# Predictions of a model fitted to DFT for possibly hypothetical materials

We ran ML-r2SCAN with HSE06 band edges on EuSi₂ on top of AlGaN₂(0001) (remark: this method failed a lab check) and found that its Ec − EF at the interface is 0.89 eV.
We ran ML-r2SCAN with HSE06 band edges on YZn12 on AlP(110) (remark: this method failed a lab check) and found that its Ec − EF at the interface is 0.67 eV.
We ran ML-r2SCAN with HSE06 band edges on PdCu₃ on top of AlN(000-1) (remark: this method failed a lab check) and found that its Ec − EF at the interface is 3.76 eV.
When Sc3In on H-terminated diamond(111) is calculated with ML-r2SCAN with HSE06 band edges (remark: this method failed a lab check), the Ec − EF at the interface is 4.46 eV.
We ran ML-r2SCAN with HSE06 band edges on YRh on top of In₂AsP(001) (remark: this method failed a lab check) and found that its Ec − EF at the interface is -0.33 eV.
We ran ML-r2SCAN with HSE06 band edges on PdBi2 on ZnTe(001) (remark: this method failed a lab check) and found that its Ec − EF at the interface is 1.33 eV.
We ran ML-r2SCAN with HSE06 band edges on ErSb on top of Si(111) (remark: this method failed a lab check; 4f levels left out) and found that its Ec − EF at the interface is 0.40 eV.
When ZrRu on top of Ga₂AsSb(110) is calculated with ML-r2SCAN with HSE06 band edges (remark: this method failed a lab check), the Ec − EF at the interface is 0.03 eV.